Estimates, from a fitted model

For each compound: ML-estimated forbidden gap [eV]; ML-estimated highest phonon frequency [cm⁻¹]; ML-estimated thermal conductivity κ [W/m·K]; ML-estimated atomic volume [Å³]
Te0.4WSe1.6: 1.46, 300, 16, 21.4
Cs2Ta4O11: 3.93, 960, 2.0, 15.62
AlSb0.2As0.8: 1.77, 380, 21, 23.9
Yb0.94Pr0.06VO4: 3.72, 910, 3.9, 13.08
K2MoSe4 (space group Pnma): 1.76, 360, 1.0, 31.4
BrCl2: 2.67, 450, 1.2, 29.8
NaBaAsO4: 5.25, 870, 2.1, 15.14
CsGa2Cl7: 5.95, 430, 0.70, 30.5
HgSc2S3.49Se0.51: 1.57, 370, 1.6, 22.2
Y2.85Sb0.15Ni2O6.95: 2.81, 700, 3.1, 11.58
EuCuPS4: 2.16, 530, 1.3, 21.9
NbGe12BiS3O13: 2.05, 750, 1.6, 18.18
Ca0.25Sr0.75Cd2P2: 1.44, 270, 2.6, 23.4
Al0.81In0.19As: 2.16, 380, 13, 23.6
InAs0.82P0.18: 0.53, 300, 10, 27.4
BaLa4Ir4O15: 0.33, 680, 1.9, 13.49